Within ML-r²SCAN+rVV10 with HSE06 band edges, Pna21 MgSiN2(010) on P-31m InSiTe3(0001) is found to have a valence offset (film less substrate) of -1.07 eV. monoclinic Al2Ge2O7(110)/cubic Ca3BiN(110) was studied in ML-r²SCAN+rVV10 with HSE06 band edges, where its valence offset (film less substrate) equals -4.97 eV. HfO2(100) (Pca21)/trigonal CdAs2O6(10-12) was studied in ML-r²SCAN+rVV10 with HSE06 band edges, where its valence offset (film less substrate) equals 0.37 eV. Within ML-r²SCAN+rVV10 with HSE06 band edges, tetragonal Bi2OS2(001)/hexagonal MoTe2(0001), fit 2 is found to have a valence offset (film less substrate) of -0.32 eV. Within ML-r²SCAN+rVV10 with HSE06 band edges, tetragonal Cu2ZnSnSe4(100)/tetragonal CuInSe2(101) is found to have a valence offset (film less substrate) of 0.12 eV. cubic PbF2(110)/monoclinic ScTaO4(010) was studied in ML-r²SCAN+rVV10 with HSE06 band edges, where its valence offset (film less substrate) equals -0.03 eV. Within ML-r²SCAN+rVV10 with HSE06 band edges, C2/c CaAl4O7(110) on Imm2 SrSi6N8(010) is found to have a valence offset (film less substrate) of -1.87 eV. Within ML-r²SCAN+rVV10 with HSE06 band edges, HfO2(010) (Pbca)/rhombohedral LiCoO2(0001), fit 2 is found to have a valence offset (film less substrate) of -2.26 eV. Fm-3m Li2Se(110) on R-3c TeO3(01-12), fit 2 was studied in ML-r²SCAN+rVV10 with HSE06 band edges, where its valence offset (film less substrate) equals 2.43 eV. Within ML-r²SCAN+rVV10 with HSE06 band edges, hexagonal ZnO(10-10)/cubic In2O3(100) is found to have a valence offset (film less substrate) of 0.50 eV. I-42d ZnGeAs2(101) on P42/mnm TiO2(100), fit 2 was studied in ML-r²SCAN+rVV10 with HSE06 band edges, where its valence offset (film less substrate) equals 2.86 eV. Within ML-r²SCAN+rVV10 with HSE06 band edges, Pnma Ca2SiO4(010) on Fm-3m Mg2Sn(111) is found to have a valence offset (film less substrate) of -4.84 eV.